Surrogate-model predictions

Fm-3m Cu(111) on Fd-3m Ge(100) by estimated r²SCAN+rVV10 (remark: this method failed a lab check: work of separation) => work of separation 2.11 J/m^2